# A fitted model's guesses for materials that may not exist

compound & theory & remark & formation energy E_f [eV per atom] \\
\hline
amorphous Al70Fe18Ti12 oxide & ML-r2SCAN+rVV10 & a learned potential made the glass & -3.1 \\
amorphous ZnO–SiO2 (83 mol% ZnO, 17 mol% SiO2) & ML-r2SCAN+rVV10 & a learned potential made the glass & -1.9 \\
amorphous In2O3–MgO–SnO2–Al2O3 (32.9 mol% In2O3, 39.2 mol% MgO, 21 mol% SnO2, 7 mol% Al2O3) & ML-r2SCAN+rVV10 & a learned potential made the glass & -2.2 \\
amorphous Ni66P19Co15 & ML-r2SCAN meta-GGA & a learned potential made the glass & -0.2 \\